* ScSnTe4 (Cmc21), neutral Te vacancy, Te-rich: ML-r2SCAN+D4 formation energy 0.4 eV
* CaAl2O(LaO3)2 (R-3c): ML-r²SCAN bulk modulus 154 GPa
* largely disordered LaY/a-HfO2 gate stack: ML-r²SCAN (remark: a learned potential made the glass; this method failed a lab check) effective work function 3.3 eV
* ZrVSi/InAs (110) metal-semiconductor junction: ML-r2SCAN with HSE06 band edges (remark: this method failed a lab check) electron barrier -0.5 eV